Machine-learning estimates, not calculations

zinc-blende GaAs (F-43m), Cl on As's site next to interstitial Fe by ML-HSE (remark: shallow levels aren't counted) -> (2+/1+) defect level above the top of the valence band 0.85 eV